Surrogate-model predictions:

Calculations on Fe5Co2 [R-3m] with ML-r2SCAN, quasi-harmonic to first order yield a direction-averaged linear expansion coefficient αL(300 K) computed with the r2SCAN functional of 9.0 ppm/K.

Calculations on CaPd3Se2S2(221) surface [#223] with ML-DFT-r2SCAN yield a r2SCAN-calculated adsorption energy E_ads for CO of -1.30 eV.

With ML-DFT-r2SCAN, we obtain for MgGe2(310) surface [#44] a workfunction of 4.18 eV.

Calculations on Cd2TiO4 [Pnma] with ML-DFT-r2SCAN yield a high-frequency dielectric constant ε∞ of 4.06.